Estimates, from a fitted model

Columns: ML-estimated band gap energy [eV]; ML-estimated linear thermal expansion coefficient [10⁻⁶/K]
RbHoCl₄ = 6.5, 26.7
Ag6P0.85Sb0.15S5Cl = 2.0, 18.9
GaSiAgS₄ = 3.4, 8.3
ordered CdSiSb₀.₅As₁.₅ = 1.3, 6.1
Y3BWO9 = 3.9, 7.5
RbSb₅S₈ = 1.7, 20.8
Mg₀.₀₄Cd₀.₉₆Ag₂P₂S₆ = 2.5, 13.3
Na₂TiMoO₆ = 2.9, 16.9